About these data: all values are estimated by a machine-learned model of the named method and are neither calculated nor measured. Some random noise has been added.

The surrogate r²SCAN relaxed separation work for magnesium(0001) deposited over Mg at a coverage of 0.58 ML on dimolybdenum carbide (111) (remark: not checked against measurements) is 1.8 J m⁻².
Density functional theory with surrogate r²SCAN puts the relaxed interfacial work of separation for the indium(101)/zinc oxide (101̄0) interface after the addition of O impurities at 4.3e14 cm⁻² (remark: not checked against measurements) at 1.1 J m⁻².
In the surrogate r2SCAN+rVV10 description of the vanadium(110)/lanthanum indate (100) interface with C at an areal density of 13.8 nm^-2 (remark: this method failed a lab check: a work of adhesion's change between two substrates), the work of separation after relaxation is 1.2 J m⁻².
Surrogate r2SCAN+rVV10 predicts the relaxed separation work for lead(001)/Si-terminated trimolybdenum silicide (110) with 8.4e14 atoms/cm² of B between film and substrate (remark: this method has passed no lab check, and failed one on pairs that react) to be about 1.35 J m⁻².
The value we adopt for the surrogate r2SCAN+rVV10 interfacial work of separation of thallium(0001) in contact with disilicon dinitride oxide (110) across an interface containing 3.0 O atoms per square nanometre (remark: this method failed its lab check) is about 2.3 J m⁻².
System: silver(001) on titanium carbide (001) with C at 0.89 monolayer coverage where the two meet (remark: not checked against measurements); functional: surrogate r²SCAN; relaxed work of separation: 1.5 J m⁻².
Within the surrogate r2SCAN+rVV10 approximation, the work of separation (relaxed, with the impurity staying on whichever surface gives the lower energy) for lead(001)/TaN-terminated ε-TaN-type tantalum nitride (112̄1) with Cr at a coverage of 0.44 ML between film and substrate (remark: this method has passed no lab check, and failed one on pairs that react) takes the value 1.92 J m⁻².
Using surrogate r²SCAN, we find that the relaxed interfacial work of separation for the tungsten(110)/Ti-terminated pentatitanium trisilicide (0001) interface with O at a coverage of 0.40 ML (remark: not checked against measurements) is 1.8 J m⁻².
The relaxed work of separation that surrogate r²SCAN assigns to an overlayer of palladium(111) on α-cristobalite-type silica(101) with an amount of N equivalent to 0.42 ML at the buried interface (remark: not checked against measurements) is 0.0 J m⁻².
For the aluminum(111)/molybdenum disilicide (101) stack with 6.2 O atoms per square nanometre between the layers (remark: this method has passed no lab check, and failed one on pairs that react), we find the surrogate r2SCAN+rVV10 relaxed interfacial work of separation to be 1.71 J m⁻².
For silver(111) in contact with nickel germanide (111) across an interface containing 2.5 S atoms per square nanometre (remark: this method has passed no lab check, and failed one on pairs that react), the surrogate r2SCAN+rVV10 work of adhesion (energy per area to part the interface into relaxed surfaces, leaving the impurity where the energy is lower) is 1.2 J m⁻².
In the case of Cu₃Au(111) on dinickel silicide (101) with 3.2 atoms of F per square nanometre between them (remark: not checked against measurements), the work of separation from surrogate r²SCAN is 1.2 J m⁻².
For the interfacial work of separation (both surfaces relaxed, impurity retained by the one that binds it more strongly) of strontium oxide (001) covered first with an amount of H equivalent to 0.47 ML and then with ruthenium(0001) (remark: not checked against measurements), surrogate r²SCAN yields 0.36 J m⁻².
The table lists the surrogate r2SCAN+rVV10 work of separation for indium(101) bonded to ruthenium monosilicide (110) with 4.6 atoms/nm² of Mn in between (remark: this method has passed no lab check, and failed one on pairs that react) as 2.8 J m⁻².
The relaxed separation work for a film of titanium nitride (001) on tungsten carbide-type tantalum nitride (101̄0) with Cl at an areal density of 11.9 nm^-2 at the interface (remark: this method has passed no lab check, and failed one on pairs that react), according to surrogate r2SCAN+rVV10, is 2.0 J m⁻².
The interfacial work of separation for a film of bismuth(0001) on lanthanum scandate (010) with an amount of Zr equivalent to 1.86 ML at the interface (remark: not checked against measurements), according to surrogate r²SCAN, is about 2.01 J m⁻².
In the case of Al-terminated lithium aluminate (101) coated with indium(101), with 3.6 atoms/nm² of H at the boundary (remark: not checked against measurements), the film-substrate work of separation (including relaxation, with the impurity remaining on the surface where it is more stable) from surrogate r²SCAN is about 0.62 J m⁻².
Within surrogate r2SCAN+rVV10, the relaxed work of separation (impurity left on the energetically preferred surface) for indium(101) on tellurium dioxide (101) with 13.9 atoms of H per square nanometre where the two meet (remark: this method failed a lab check: a work of adhesion's change between two substrates) comes to 0.4 J m⁻².
